- AgBe2Fe2GaTe6 (P2221): ML-r2SCAN+rVV10 bulk modulus 54 GPa
- AlSb/In0.6875Ga0.3125Sb on InAs0.5Sb0.5(001): ML-HSE06+SOC (remark: this method failed a lab check) electron barrier from the first layer into the second -0.74 eV
- InLiS2 (I-42d), migration of the lithium vacancy, ion charge: 1, path: the easiest: ML-r2SCAN on a learned potential's paths migration barrier 0.84 eV
- ordered Zr0.5Ti0.5S2 (P2/m): ML-GW (G₀W₀@HSE06) predicted band gap 1.17 eV